# Output of a DFT surrogate for real and hypothetical materials

Crystal; Method; Remark; Hole barrier from the first layer into the second [eV]
junction between InGaSb (In fraction 0.25) and In0.25Al0.75As0.8125Sb0.1875 on InAs(001); ML-HSE06+SOC; this method failed a lab check; 0.7
In0.125Ga0.875As0.6875Sb0.3125/GaAs0.9375P0.0625 on InAs(001); ML-HSE06+SOC; this method failed a lab check; 0.1
AlAs/GaP on GaAs(001); ML-HSE06+SOC; this method failed a lab check; -0.3
Hg0.125Zn0.875Te/Al0.6875Ga0.3125Sb on In0.125Al0.875Sb(110); ML-HSE06+SOC; this method failed a lab check; -0.4
junction between MgTe and MgSTe (Te fraction 0.625) on InSb(110); ML-HSE06+SOC; this method failed a lab check; 0.0
junction between Si and In0.375Al0.625As0.5Sb0.5 on InP(110); ML-HSE06+SOC; this method failed a lab check; -0.2
junction between AlAsSb (Sb fraction 0.3125) and AlGaSb (Al fraction 0.25) on In0.25Ga0.75Sb(001); ML-HSE06+SOC; this method failed a lab check; -0.4
junction between HgS and CdSe on CdTe(001); ML-HSE06+SOC; this method failed a lab check; 0.3
junction between GaAsSb (Sb fraction 0.75) and In0.625Ga0.375As0.875Sb0.125 on InP(001); ML-HSE06+SOC; this method failed a lab check; 0.4
Al0.125Ga0.875As0.5P0.5/InAs0.5625P0.4375 on Al0.625Ga0.375As(001); ML-HSE06+SOC; this method failed a lab check; -0.3
junction between CdSe and Zn0.1875Cd0.625Mg0.1875Se on InP(001); ML-HSE06+SOC; this method failed a lab check; 0.2
junction between SiGe (Ge fraction 0.78125) and Si on Ge(110); ML-HSE06+SOC; this method failed a lab check; 0.4
InAs0.9375Sb0.0625/AlP0.125Sb0.875 on AlAs0.125Sb0.875(001); ML-HSE06+SOC; this method failed a lab check; -0.1
InP/InAs0.75P0.25 on In0.75Al0.25As(001); ML-HSE06+SOC; this method failed a lab check; -0.3
junction between In0.5625Al0.4375As0.875Sb0.125 and MgSe on InP(110); ML-HSE06+SOC; this method failed a lab check; 2.0
junction between Hg0.5625Cd0.4375S0.625Se0.375 and InGaAs (In fraction 0.625) on In0.81Al0.19As(001); ML-HSE06+SOC; this method failed a lab check; -0.6
In0.5Ga0.5As/Al0.25Ga0.75As0.625Sb0.375 on GaAs(001); ML-HSE06+SOC; this method failed a lab check; -0.3
junction between AlGaAs (Al fraction 0.1875) and InAlAs (In fraction 0.875) on Al0.75Ga0.25As(110); ML-HSE06+SOC; this method failed a lab check; -0.4
junction between ZnTe and Zn0.125Cd0.875Se0.25Te0.75 on MgTe(110); ML-HSE06+SOC; this method failed a lab check; 0.2
junction between SiGe (Ge fraction 0.375) and AlAs on AlAs0.1875P0.8125(110); ML-HSE06+SOC; this method failed a lab check; 0.6
Ge0.96875Sn0.03125/AlAs on Si0.5Ge0.5(001); ML-HSE06+SOC; this method failed a lab check; 1.3
junction between Ge and In0.1875Al0.8125As0.375Sb0.625 on AlAs0.4375Sb0.5625(001); ML-HSE06+SOC; this method failed a lab check; 0.5
junction between AlGaP (Al fraction 0.5) and AlGaP (Al fraction 0.75) on ZnS(110); ML-HSE06+SOC; this method failed a lab check; 0.1
junction between CdSe and AlGaSb (Al fraction 0.3125) on InP(001); ML-HSE06+SOC; this method failed a lab check; -1.5